lead orthovanadate (Pb$_3$V$_2$O$_8$) [Cmce], (110) surface plane, from the bulk band edges
functional: ML-r2SCAN+U
ionization potential: 6.10 eV

(101)-oriented CaSc$_2$Se$_4$ surface [Cmcm], from the bulk band edges
functional: ML-r2SCAN+rVV10
ionization potential: 5.76 eV

CoInF6 [R-3], (11-20) surface, from the bulk band edges
functional: ML-r2SCAN+U
ionization potential: 10.65 eV

(101)-oriented Al$_2$WO$_6$ surface [P4$_2$/mnm], from the bulk band edges
functional: ML-r²SCAN
ionization potential: 6.92 eV

(010)-oriented Lu$_4$Hf$_3$O$_{12}$ surface [P$\bar{1}$], from the bulk band edges
functional: ML-HSE
ionization potential: 7.67 eV

(11$\bar{2}$0)-oriented Ba$_3$Ag$_2$O$_6$ surface [R$\bar{3}$c], from the bulk band edges
functional: ML-r2SCAN+U
ionization potential: 3.74 eV

(111)-oriented Y$_4$As$_2$S$_3$ surface [P2/m], from the bulk band edges
functional: ML-HSE
ionization potential: 4.73 eV

nickel molybdate (NiMoO$_4$) [Cmcm], (001) surface plane, from the bulk band edges
functional: ML-r2SCAN+U
ionization potential: 7.31 eV

(11$\bar{2}$0)-oriented Ba$_3$LaScS$_6$ surface [R$\bar{3}$c], from the bulk band edges
functional: ML-HSE
ionization potential: 4.51 eV

thallium cadmium chloride (TlCdCl$_3$) [Pnma], (101) surface plane, from the bulk band edges
functional: ML-HSE
ionization potential: 7.17 eV

Th3Mg2ZnN6 [Cmc21], (011) surface, from the bulk band edges
functional: ML-r²SCAN
ionization potential: 3.54 eV

lithium bifluoride (LiHF$_2$) [Pnnm], (101) surface plane, from the bulk band edges
functional: ML-r²SCAN
ionization potential: 9.38 eV

AgPdNdO4 [Imma], (001) surface, from the bulk band edges
functional: ML-HSE
remark: 4f levels left out
ionization potential: 5.66 eV

Sn3GeSe4 [R3m], (13-41) surface, from the bulk band edges
functional: ML-HSE
ionization potential: 4.33 eV

(010)-oriented Cu$_2$MgGeO$_4$ surface [C2/m], from the bulk band edges
functional: ML-r²SCAN
ionization potential: 4.52 eV

La4Bi2O9 [Pnma], (210) surface, from the bulk band edges
functional: ML-HSE
ionization potential: 5.51 eV

Ra3Cr2S6 [R-3c], (11-20) surface, from the bulk band edges
functional: ML-r2SCAN+rVV10
ionization potential: 3.24 eV

(310)-oriented Hg$_2$ZnSe$_2$S surface [Cmc2$_1$], from the bulk band edges
functional: ML-HSE
ionization potential: 5.99 eV

(310)-oriented Sr$_{16}$Ta$_3$NbFe$_4$O$_{32}$ surface [Fdd2], from the bulk band edges
functional: ML-r2SCAN+U
ionization potential: 4.17 eV

(021)-oriented Sc$_2$Al$_4$O$_9$ surface [Pbam], from the bulk band edges
functional: ML-HSE
ionization potential: 8.23 eV

(010)-oriented K$_2$TeSe$_2$ surface [Cmc2$_1$], from the bulk band edges
functional: ML-HSE
ionization potential: 4.25 eV

(001)-oriented TbBiSe$_3$ surface [Pnma], from the bulk band edges
functional: ML-r²SCAN
remark: 4f levels left out
ionization potential: 5.75 eV

(1$\bar{1}$0)-oriented tavorite iron fluorosulfate surface [P$\bar{1}$], from the bulk band edges
functional: ML-r2SCAN+U
ionization potential: 9.39 eV

(010)-oriented Ba$_3$Mg$_2$ZnSb$_6$O$_{21}$ surface [Ama2], from the bulk band edges
functional: ML-r²SCAN
ionization potential: 6.45 eV

(110)-oriented Li$_4$GaOsO$_6$ surface [C2], from the bulk band edges
functional: ML-HSE
ionization potential: 5.64 eV

(010)-oriented ordered Ga$_{0.75}$Al$_{0.25}$N surface [Pmn2$_1$], from the bulk band edges
functional: ML-r²SCAN
ionization potential: 6.16 eV

(001)-oriented H$_7$C$_4$N$_3$O surface [P2$_1$], from the bulk band edges
functional: ML-HSE
ionization potential: 6.71 eV

CuF2 [P21/c], (100) surface, from the bulk band edges
functional: ML-r²SCAN
ionization potential: 7.26 eV

RbBaPaS4 [I4mm], (110) surface, from the bulk band edges
functional: ML-HSE
ionization potential: 5.90 eV

KMnF4·H2O [C2/c], (11-1) surface, from the bulk band edges
functional: ML-r2SCAN+U
ionization potential: 6.10 eV

(011)-oriented CaGa$_2$Te$_4$ surface [Cccm], from the bulk band edges
functional: ML-HSE
ionization potential: 5.84 eV

(001)-oriented TaNbW$_2$O$_{11}$ surface [P4/n], from the bulk band edges
functional: ML-r²SCAN
ionization potential: 8.89 eV